Surrogate-model predictions

Crystal	Space group	Case	Functional	Remark	Result
rock-salt MgO	-	interstitial Cd in charge state 0	ML-predicted HSE06	-	activation energy for migration 0.83 eV
bulk hexagonal BN	-	Cl on N's site next to La on B's site	surrogate HSE06	shallow levels aren't counted	-1/-2 ionization level above the VBM 5.45 eV
alpha-quartz SiO2	-	Na atom at an interstitial site beside Be substituting for Si	surrogate HSE06	shallow levels aren't counted	0/-1 level, VBM-referenced 1.95 eV
rutile TiO2	-	missing titanium atom next to a potassium interstitial	surrogate HSE06	shallow levels aren't counted	energy of the -1/-2 transition above the valence band top 1.41 eV
2H-WSe2	P63/mmc	nearest-neighbor pair of an extra, interstitial Na atom and Ag in place of one W atom	ML-predicted HSE06	shallow levels aren't counted	energy of the 0/-1 transition above the valence band top 0.56 eV
zinc-blende InP	F-43m	nearest-neighbour pair of the O interstitial and one Cd atom in place of a host In atom	ML-estimated HSE06	-	binding energy for E_F pinned at the conduction band's bottom 0.01 eV
Y2O3	-	B interstitial in the -1 charge state, bixbyite	ML-r2SCAN	-	energy barrier for diffusion (excluding formation) 1.83 eV
A-La2O3	-	complex of a C atom occupying a La site and substitutional Mo on the La sublattice	ML-predicted HSE06	shallow levels aren't counted	transition level above valence band (+2/0) 3.82 eV
wurtzite GaN	-	single Be interstitial as a nearest neighbour of a single N vacancy	ML-estimated HSE06	-	binding energy (positive if they attract) (v_N(+1) + Be_i(+2) → v_N–Be_i(+3)) -0.49 eV
zinc-blende GaP	-	La occupying one Ga site paired with one Ni atom in an interstitial position at nearest-neighbour distance	ML-predicted HSE06	-	charge-neutral pair binding energy 0.18 eV
4H-SiC	-	Bi on Si's site next to Sc on Si's site	estimated HSE06	shallow levels aren't counted	+1/0 thermodynamic level below the CBM 3 eV
polar orthorhombic HfO2	Pca21	complex of Sn at a Hf site and a Ti_Hf substitution	ML-HSE06	-	stabilization energy of the pair in Sn_Hf(-2) + Ti_Hf(-2) → Sn_Hf–Ti_Hf(-4) -0.31 eV
α-Al2O3	-	C at an O site next to an extra, interstitial Cu atom	ML-predicted HSE06	-	complex binding energy, C_O(-2) + Cu_i(-1) → C_O–Cu_i(-3) 0.75 eV
quartz-type GeO2	-	nearest-neighbour pair of a single Cd atom replacing Ge and La on the Ge sublattice	estimated HSE06	shallow levels aren't counted	thermodynamic -1/-2 level above the valence band 3.01 eV
diamond	-	nearest-neighbour pair of an extra Ni atom between lattice sites and As substituting for C	estimated HSE06	shallow levels aren't counted	transition level above valence band (0/-1) 4.64 eV
tin oxide (SnO2)	P42/mnm, #136	interstitial vanadium diffusion, rutile, q=+2	ML-predicted r²SCAN	-	migration barrier 1 eV
beta-Ga2O3	C2/m	selenium substituting for oxygen next to an extra, interstitial lithium atom	ML-predicted HSE06	-	binding energy when E_F lies at mid-gap 0.07 eV
sinoite (Si2N2O)	-	1NN complex of a single As atom replacing Si with Sn at a site normally held by Si	estimated HSE06	-	binding energy (positive if they attract) (Fermi level at the valence band's top) 0.14 eV
Hf0.5Zr0.5O2 in hafnia's polar orthorhombic form, with Hf and Zr in alternate (001) planes	-	extra Be atom between lattice sites adjacent to substitutional Be on the Hf site	estimated HSE06	-	equilibrium binding energy at mid-gap 2.18 eV
ZrSiO4	-	interstitial S atoms, q = 0, zircon-type	ML-r2SCAN	-	diffusion barrier 0.49 eV
monoclinic ZrO2	P21/c	As on O's site next to interstitial Cr	ML-estimated HSE06	-	defect-pair binding energy for As_O(-1) + Cr_i(+1) → As_O–Cr_i(0) 0.82 eV
wurtzite ZnO	-	In in place of one Zn atom next to a Lu_Zn substitution	estimated HSE06	-	equilibrium binding energy at the valence band's top -0.46 eV
bulk 2H-WS2	-	substitutional Hf on the W site and the C-on-W substitution side by side	ML-HSE06	shallow levels aren't counted	ε(-2/-3) above the valence band maximum 1.45 eV
YF3	Pnma	Cr_i [+2], orthorhombic	ML-HSE06	-	diffusion barrier 1.57 eV